Machine-learning estimates for real and hypothetical materials:

According to ML-HSE06, AgCs$_{3}$F$_{24}$K$_{4}$Se$_{4}$ [P$\bar{1}$, No. 2] has a predicted E$_{gap}$ of 5.15 eV.
According to ML-r²SCAN, the crystalline BaOsN$_{2}$–HfO$_{2}$ interface, with 2 O/nm² at the interface (remark: a learned potential made the glass) has an unrelaxed interfacial separation energy per unit area of 2.59 J/m².